Estimates, from a fitted model

Columns: ML-estimated band gap energy [electron volts]; ML-estimated melting point [K]
lutetium erbium vanadium oxide (Lu₀.₅₈Er₀.₄₂VO₄) = 3.65 2000
Er0.67VLu0.33O4 = 3.65 2000
neodymium lanthanum hafnium oxide (Nd₁.₉₈La₀.₀₂Hf₂O₇) = 5.04 2600
Ag₂BaGeTe₄ = 0.93 1000
Ga₂HgS₀.₂₄Se₃.₇₆ = 1.98 1200
FeZn₂O₆Sb = 2.37 1600
manganese cobalt oxide (Mn₀.₀₈Co₀.₉₂O) = 2.85 1700
Al0.7In0.3As = 2.02 1500
Mn0.09Fe2.91BO6 = 2.27 1600
ScInCdTe4 = 1.13 1100
LiAlS2 = 4.84 1500
molybdenum cobalt arsenide (Mo₀.₁₅Co₀.₈₅As₃) = 0.30 1300
K2Be2Cu2Si3O11 = 3.31 1600
GaS₀.₀₃N₀.₉₇ = 3.25 2300
Zn0.6Ni0.4O = 3.26 1800
Gd2GeSe5 = 1.38 1500